* Na2O2 (R3m): ML-r2SCAN effective mass of conduction electrons within the a–b plane 1.03 m₀
* Sn7Br2F12 (P-6): ML-r2SCAN effective mass of conduction electrons within the a–b plane 2.41 m₀
* MnS2O6Cl2 (P-3): ML-r²SCAN+rVV10 effective mass of conduction electrons within the a–b plane 4.4 m₀
* HgCsInF6 (P42nm): ML-r2SCAN effective mass of conduction electrons within the a–b plane 0.62 m₀
* SnCaTe2 (I-42d): ML-r²SCAN+rVV10 effective mass of conduction electrons within the a–b plane 0.52 m₀
* RbLiIrBr6 (P312): ML-r²SCAN+rVV10 effective mass of conduction electrons within the a–b plane 9.0 m₀
* Rb3Nb(AsO4)2 (P-3m1): ML-r²SCAN+U effective mass of conduction electrons within the a–b plane 1.23 m₀
* Cs4(SH)2Se (I4/mmm): ML-r²SCAN+rVV10 effective mass of conduction electrons within the a–b plane 0.49 m₀
* FrScMo2O8 (P-3): ML-r²SCAN+U effective mass of conduction electrons within the a–b plane 1.37 m₀
* RaCa3Se4 (P63/mmc): ML-r²SCAN+rVV10 effective mass of conduction electrons within the a–b plane 0.50 m₀
* FrGa3Ge2O9 (R-3m): ML-r2SCAN effective mass of conduction electrons within the a–b plane 0.285 m₀
* CsLiTiS3 (P63mc): ML-r²SCAN+rVV10 effective mass of conduction electrons within the a–b plane 2.35 m₀
* Ba3Cr2WO9 (P63/mmc): ML-r²SCAN+U effective mass of conduction electrons within the a–b plane 2.68 m₀
* CsNaF2 (R-3m): ML-r2SCAN effective mass of conduction electrons within the a–b plane 0.50 m₀
* CsLi2VCl6 (P4/nmm): ML-r²SCAN+U+rVV10 effective mass of conduction electrons within the a–b plane 9.5 m₀
* NaTlUCl6 (P-31c): ML-r²SCAN+U+rVV10 effective mass of conduction electrons within the a–b plane 30 m₀